Estimates, from a fitted model

Columns: ML-estimated microhardness [GPa]; ML-estimated Debye temperature [kelvin]; ML-estimated volume per atom [Å³]; ML-estimated bulk modulus K [GPa]; ML-estimated melting temperature [K]
AgDySrSe3: 1.7, 220, 25.4, 51, 1508
Co1.2Cr0.8O3: 7.5, 460, 10.95, 131, 1467
InPb3 (space group Pm-3m): 0.32, 100, 29.1, 39.2, 542
Sn2Sc2O7: 14, 600, 11.59, 206, 2127
Sr0.53Ca0.47Al2Ge2: 4.4, 340, 22.4, 61, 1292
Mn2Ni4BPd2: 5.1, 360, 11.89, 174, 1435
Cd0.87Cu0.13O: 4.3, 310, 13.13, 139, 1414
AgNdBaSe3: 1.8, 210, 27.5, 46.7, 1499
Ti0.6Nb0.4C: 32, 840, 10.66, 264, 3204
Nb0.42Mn2.58: 7.2, 420, 13.14, 127, 1546
Nb0.9Os0.1As: 6.8, 410, 17.23, 176, 2035
AlBa4O3: 2.6, 220, 27.5, 44.8, 1512
Ta3Al4: 9, 400, 16.32, 166, 1989
Cs0.96Rb0.04Cl: 0.21, 170, 35.9, 18.0, 897
Ce2Ga9CoSi2: 4.4, 310, 18.27, 87, 1143
Ge3Te: 2.5, 220, 24.0, 41.5, 786
BiSbPt: 5.6, 240, 23.7, 135, 1253
Ce2NiGe3: 4.3, 290, 21.4, 85, 1567
Na2I2WO9: 2.5, 260, 14.66, 39.9, 856
Ta0.98Co0.02N: 26, 440, 10.89, 326, 2820
GdSi2: 4.3, 340, 18.61, 91, 1760
CrSb2O5: 4.1, 340, 14.42, 48.5, 1357
InNaGe: 2.0, 210, 24.7, 34.1, 798
CuNi2S3 (space group Pnma): 2.4, 320, 15.20, 98, 1176